Machine-learning estimates for possibly hypothetical materials.

tellurium(II) iodide (TeI2) [P1, triclinic] by ML-r2SCAN+rVV10 shifted to the HSE06 gap -> Δn(589 nm) 1.73
dineptunium pentoxide (Np2O5) [C2/c, monoclinic] by ML-r2SCAN shifted to the HSE06 gap -> Δn(589 nm) 0.180
TlHgSbTe3 [Cmc2_1, orthorhombic] by ML-r2SCAN+rVV10 shifted to the HSE06 gap -> Δn(589 nm) 0.89
ordered Ba0.5Sr0.5HfF6 [P2_1/c, monoclinic] by ML-r2SCAN+U shifted to the HSE06 gap -> Δn(589 nm) 0.0132
BeZnGaAgO4 [Pnma] by ML-r2SCAN shifted to the HSE06 gap -> Δn(589 nm) 0.039
Cu4MoO5 [I-4, tetragonal] by ML-r2SCAN shifted to the HSE06 gap -> Δn(589 nm) 0.44
barium tellurite (BaTeO3) [P2_1/m, monoclinic] by ML-r2SCAN shifted to the HSE06 gap -> Δn(589 nm) 0.172
Al2P4O13 [P-1] by ML-r2SCAN+rVV10 shifted to the HSE06 gap -> Δn(589 nm) 0.0157
Cs3LuSc2O6 [P-3m1, trigonal] by ML-r2SCAN shifted to the HSE06 gap -> Δn(589 nm) 0.044
Si2H18S8O8P2 [P2_1/c, monoclinic] by ML-r2SCAN+rVV10 shifted to the HSE06 gap -> Δn(589 nm) 0.116
La6Sc2SeO14 [C2/m, monoclinic] by ML-r2SCAN shifted to the HSE06 gap -> Δn(589 nm) 0.063
La2TiMnSn2Hg2O12 [P-1] by ML-r2SCAN+U shifted to the HSE06 gap -> Δn(589 nm) 0.126
RbAlP2S7 [Pna2_1, orthorhombic] by ML-r2SCAN+rVV10 shifted to the HSE06 gap -> Δn(589 nm) 0.090
Na2ZrNiPtO6 [C2/m, monoclinic] by ML-r2SCAN shifted to the HSE06 gap -> Δn(589 nm) 0.219
LiMg3TePt3Cl24 [C2, monoclinic] by ML-r2SCAN+U+rVV10 shifted to the HSE06 gap -> Δn(589 nm) 0.40
C2H4Zn2Pt2O6S [P2_1/c, monoclinic] by ML-r2SCAN+rVV10 shifted to the HSE06 gap -> Δn(589 nm) 0.136
Hf2Sn4Nb2O13 [P2_1, monoclinic] by ML-r2SCAN shifted to the HSE06 gap -> Δn(589 nm) 0.104
Na2KInP2 [Ibam, orthorhombic] by ML-r2SCAN shifted to the HSE06 gap -> Δn(589 nm) 0.31
HgGa2Cl8 [C2/m, monoclinic] by ML-r2SCAN+rVV10 shifted to the HSE06 gap -> Δn(589 nm) 0.093
RbTiO(SbO4) [P63/mmc] by ML-r2SCAN shifted to the HSE06 gap -> Δn(589 nm) 0.081
N4H8Cl2NpO3 [C2/c, monoclinic] by ML-r2SCAN+rVV10 shifted to the HSE06 gap -> Δn(589 nm) 0.089
Cs3Pa2SCl10 [I4/mmm, tetragonal] by ML-r2SCAN+U shifted to the HSE06 gap -> Δn(589 nm) 0.169
Cs2SrNb2O7 [C2/m, monoclinic] by ML-r2SCAN shifted to the HSE06 gap -> Δn(589 nm) 0.074
CdH2S2O8 [P21/c] by ML-r2SCAN shifted to the HSE06 gap -> Δn(589 nm) 0.028
Na2CdSiSe2S2 [Fmm2, orthorhombic] by ML-r2SCAN shifted to the HSE06 gap -> Δn(589 nm) 0.138
Fe2Si10Ge3Sb4S16 [P-1] by ML-r2SCAN shifted to the HSE06 gap -> Δn(589 nm) 0.47
Mg4NbV3F16 [Immm, orthorhombic] by ML-r2SCAN+U shifted to the HSE06 gap -> Δn(589 nm) 0.051
C6H8Br2CuP4 [P-1, triclinic] by ML-r2SCAN+rVV10 shifted to the HSE06 gap -> Δn(589 nm) 0.196
CsNpF6 [R-3] by ML-r2SCAN shifted to the HSE06 gap -> Δn(589 nm) 0.0203
C12F17N3O2S [P1, triclinic] by ML-r2SCAN+rVV10 shifted to the HSE06 gap -> Δn(589 nm) 0.28
Ba2Ge2Se5 [Pna2_1, orthorhombic] by ML-r2SCAN+rVV10 shifted to the HSE06 gap -> Δn(589 nm) 0.132
Na3Tl3CO8 [R-3m, rhombohedral] by ML-r2SCAN shifted to the HSE06 gap -> Δn(589 nm) 0.27